Neural-network predictions for real and hypothetical materials (not calculations):

crystal, space group, theory, remark, estimated bandgap energy [eV]
Na2ZrSi2O7, P-1, ML-HSE06, -, 6.43
K₂HfCl₄F₂, R3̄m, ML-HSE06, -, 5.86
La₂Pd₄Sb₃P, P4̄m2, ML-HSE06, -, 0.00
SrCuScS₃, Cmcm, ML-GW (G0W0@HSE06), -, 2.24
LaZn₆Ge₃As, P4/mmm, ML-HSE06, -, 0.00
Ca₄BiO(AsO₄)₃, P2₁/m, ML-HSE06, -, 4.88
Ga₂Mo₄SeS₈, R3̄c, ML-DD-RSH-CAM with spin-orbit coupling, -, 1.56
Y16Zr15SiO56, R-3m, ML-DD-r2SCANH with spin-orbit coupling, -, 5.17
LiCoNbO₄, P4₁22, ML-HSE06, -, 3.78
Sc3Ti21Tl4Au12, P-6, ML-HSE06, -, 0.00
SrCaMgN2, Cmcm, an ML model of an optimally tuned hybrid with spin-orbit coupling, -, 2.52
Al₂In₂Te₃O₃, P6₁, ML-G0W0 with spin-orbit coupling, -, 2.00
Pu₂Tl₂Ni₂Se₃S₃, Cm, ML-HSE06, -, 0.75
Ag₂HgPPd₃Se₁₀, I4̄2m, ML-HSE06, -, 0.00
NaLiSnTe₂, Pnma, ML-HSE06, -, 1.57
Sr₂ZnO₂BrF, I4mm, ML-HSE06, -, 3.44
Sr₄GeTeO, I2₁2₁2₁, ML-HSE06, -, 1.21
Ta₂Ti₉Nb₂Al₁₂, Cm, ML-HSE06, -, 0.00
CaPdAl₃, I4mm, ML-HSE06, -, 0.00
BaYbReN2, Cmc21, ML-HSE06, -, 0.05
BSI, Pca2₁, ML-HSE06, -, 3.18
YSb₃Se₆, Cmcm, ML-HSE06, -, 0.98
Sm₃VO₇, P2₁/c, ML-G0W0 with spin-orbit coupling, 4f levels left out, 4.27
Ga6C3N2, Cm, ML-GW (G0W0@HSE06), -, 1.46